# Approximate values from a learned model for real and hypothetical materials

With ML-DFT (r2SCAN), we obtain for tetragonal Ba$_{6}$Al$_{5}$Ga$_{4}$Cu$_{2}$Ag in #123 a bulk modulus B of 33 GPa.

Calculations on the (120) orthorhombic MoAl$_{2}$O$_{6}$ surface in #31 with ML-r²SCAN+U yield a VBM depth below vacuum of 7.8 eV.

Calculations on the Ni (100)–single-layer HfSe$_{2}$ interface with ML-r²SCAN+rVV10 yield a work per unit area to rigidly separate the interface of 1.3 J/m2.

With ML-DFT (r2SCAN), we obtain for orthorhombic Ti$_{3}$In$_{2}$BO in #39 a plasma frequency of 2.5 eV.